Estimated by a model fitted to DFT

ML-predicted r2SCAN+rVV10 predicts that Ce(111) in contact with Ti$_{5}$Si$_{3}$(10$\bar{1}$0) (Mn5Si3 structure) (remark: this method has passed no lab check, and failed one on pairs that react) has a work of separation of 2.8 J m-2. ML-predicted r2SCAN+rVV10 gives a film of L21 Co$_{2}$MnSn(111) on D03 LaMg$_{3}$(111) a work of separation of 3.2 J m-2. ML-predicted r2SCAN+rVV10 gives a film of orthorhombic Cu$_{3}$Sn(001) on tetragonal CoSn$_{2}$(100) a work of separation of 1.4 J m-2. ML-predicted r2SCAN+rVV10 gives Cmcm SrSn(001) on P63/mmc Mg(10-10) a work of separation of 1.1 J m-2. ML-predicted r2SCAN+rVV10 gives a film of D03 LaMg$_{3}$(111) on orthorhombic AuSn$_{4}$(010) a work of separation of 2.1 J m-2. ML-predicted r2SCAN+rVV10 predicts that a film of orthorhombic Na$_{2}$S$_{5}$(110) on fluorite ThO$_{2}$(110) has a work of separation of 0.6 J m-2. ML-predicted r2SCAN+rVV10 gives a film of fcc Pt(111) on cubic ScSe(100) a work of separation of 3.2 J m-2. ML-predicted r2SCAN+rVV10 gives a film of TiSi$_{2}$(001) (Fddd) on tetragonal K$_{2}$MgH$_{4}$(001) (remark: this method failed a lab check: work of separation) a work of separation of 0.8 J m-2. ML-predicted r2SCAN+rVV10 gives a film of hexagonal Zn(0001) on hexagonal Mg(0001) a work of separation of 1.2 J m-2. ML-predicted r2SCAN+rVV10 predicts that CuZn(110) in contact with ZrSi(210) (FeB structure) (remark: this method has passed no lab check, and failed one on pairs that react) has a work of separation of 2.6 J m-2. ML-predicted r2SCAN+rVV10 gives a film of cubic Y$_{2}$Ti$_{2}$O$_{7}$(100) on wurtzite CuI(11$\bar{2}$0) a work of separation of 0.6 J m-2. ML-predicted r2SCAN+rVV10 predicts that a film of cubic NbRuSb(110) on stannite Cu$_{2}$CdGeTe$_{4}$(110) has a work of separation of 1.6 J m-2. ML-predicted r2SCAN+rVV10 gives La(001) in contact with BaO-terminated BaTiO$_{3}$(001) (cubic perovskite structure) (remark: this method failed a lab check: a work of adhesion's change between two substrates) a work of separation of 1 J m-2. ML-predicted r2SCAN+rVV10 gives a film of tetragonal Co$_{2}$B(110) on tetragonal TaO$_{2}$(110) a work of separation of 2.5 J m-2. ML-predicted r2SCAN+rVV10 predicts that a film of cubic CoCr$_{2}$O$_{4}$(111) on chalcopyrite MgGeP$_{2}$(100) has a work of separation of 1.7 J m-2. ML-predicted r2SCAN+rVV10 predicts that CuZn(110) on GeO2(101) (rutile structure) (remark: this method failed a lab check: a work of adhesion's change between two substrates) has a work of separation of 1.5 J m-2. ML-predicted r2SCAN+rVV10 gives P-4m2 AlGaAs2(100) [zincblende (110)] on I-42d AgInS2(110) a work of separation of 1.6 J m-2. ML-predicted r2SCAN+rVV10 gives Ir(111) in contact with ZrO$_{2}$(001) (tetragonal zirconia structure) (remark: this method failed a lab check: a work of adhesion's change between two substrates) a work of separation of 1.4 J m-2. ML-predicted r2SCAN+rVV10 predicts that Im-3m Fe(110) on Pm-3m BaZrO3(100) (remark: this method failed a lab check: work of separation) has a work of separation of 1.1 J m-2. ML-predicted r2SCAN+rVV10 gives a film of CsCl-type NdHg(111) on monoclinic CaGa$_{4}$O$_{7}$(100) (remark: this method failed a lab check: work of separation) a work of separation of 2.7 J m-2. ML-predicted r2SCAN+rVV10 gives a film of cubic TlBr(110) on cubic Pr$_{2}$O$_{3}$(110) a work of separation of 0.9 J m-2. ML-predicted r2SCAN+rVV10 gives a film of monoclinic MoO$_{2}$(010) on trigonal SnS$_{2}$(0001) (remark: this method failed a lab check: work of separation) a work of separation of 0.2 J m-2. ML-predicted r2SCAN+rVV10 predicts that a film of orthorhombic Si$_{2}$CN$_{4}$(100) on trigonal GeO$_{2}$(01$\bar{1}$1) has a work of separation of 1.8 J m-2. ML-predicted r2SCAN+rVV10 predicts that a film of hexagonal TaB$_{2}$(10$\bar{1}$1) on ferroelectric orthorhombic ZrO$_{2}$(110) (remark: this method failed a lab check: work of separation) has a work of separation of 1.6 J m-2. ML-predicted r2SCAN+rVV10 predicts that a film of CsCl-type TbZn(111) on trigonal CaCd$_{2}$P$_{2}$(0001) (remark: this method failed a lab check: work of separation) has a work of separation of 1.8 J m-2. ML-predicted r2SCAN+rVV10 gives a film of orthorhombic Bi$_{2}$SiO$_{5}$(110) on orthorhombic SrSnO$_{3}$(010) a work of separation of 1.3 J m-2. ML-predicted r2SCAN+rVV10 predicts that a film of cubic TmAu(110) on rhombohedral RbNdSe$_{2}$(10$\bar{1}$1) (remark: this method failed a lab check: work of separation) has a work of separation of 1 J m-2. ML-predicted r2SCAN+rVV10 predicts that a film of orthorhombic Nb$_{5}$B$_{6}$(010) on cubic KMgF$_{3}$(110) (remark: this method failed a lab check: work of separation) has a work of separation of 0.9 J m-2. ML-predicted r2SCAN+rVV10 predicts that Pt(001) on NbC(110) (rock salt structure) (remark: this method has passed no lab check, and failed one on pairs that react) has a work of separation of 4.7 J m-2. ML-predicted r2SCAN+rVV10 predicts that I-42d AgGaSe2(103) on F-43m TiCoSb(110) has a work of separation of 1.7 J m-2. ML-predicted r2SCAN+rVV10 predicts that a film of D8m V$_{5}$Si$_{3}$(101) on hexagonal Ti$_{2}$AlC(0001) has a work of separation of 4.3 J m-2. ML-predicted r2SCAN+rVV10 gives Al(111) on NbSi2(0001) (C40 structure) (remark: this method has passed no lab check, and failed one on pairs that react) a work of separation of 2.7 J m-2.